Estimates, from a fitted model

Table. ML-estimated energy of formation [eV/atom].
Cs2NaNdBr6 = -2.17
Rb2NaLaCl6 = -2.44
AsO = -1.04
ordered Rb0.5Na1.5O = -1.37
FEu3Se4 = -2.36
V2W2O11 = -2.23
Li15C4 = -0.03
CuSiMoO6 = -2.06
B2Se3 = -0.23
Fe23Ge6 = -0.08
TiZnSb2O8 = -2.04
MoS3 = -0.64
GePt3 = -0.40
K3Sm4I3Br6O12 = -2.04
NbW2 = 0.00
CaYb3Cl11 = -2.52
LaS4As = -1.11
MoBr6 = -0.53
Cu2In5P8 = -0.26
RbCo2AsF10 = -2.42
Mo3N2 = -0.37
Bi3IO4 = -1.21
Yb9Cs3NaH2F33 = -3.84
TeSeO5 = -0.94